Output of a DFT surrogate for materials that may not exist (not simulated directly)

[ML-r2SCAN+rVV10 with HSE06 band edges] Sr3GeO (100)/cubic C (100) heterointerface: valence offset (film less substrate) = 1.53 eV
[ML-r2SCAN+rVV10 with HSE06 band edges] ThOTe (001)/Sr3GeO (010) heterointerface: valence offset (film less substrate) = -1.00 eV
[ML-r2SCAN+rVV10 with HSE06 band edges] BaBiO3 (010)/CoF2 (100) heterointerface: valence offset (film less substrate) = 1.49 eV
[ML-r2SCAN+rVV10 with HSE06 band edges] P3121 Te(10-10) on R-3m AgScO2(0001): valence offset (film less substrate) = 0.91 eV
[ML-r2SCAN+rVV10 with HSE06 band edges] R-3m NaLuS2(10-11) on Pnma LaFeO3(110): valence offset (film less substrate) = 1.13 eV
[ML-r2SCAN+rVV10 with HSE06 band edges] P63/mmc InSe(0001) on Fm-3m MgSe(100): valence offset (film less substrate) = -0.25 eV
[ML-r2SCAN+rVV10 with HSE06 band edges] Ca3PN (100)/LaYO3 (110) heterointerface, fit 2: valence offset (film less substrate) = 3.45 eV
[ML-r2SCAN+rVV10 with HSE06 band edges] BaZnO2 (10-10)/Sb2TeSe2 (0001) heterointerface: valence offset (film less substrate) = -1.43 eV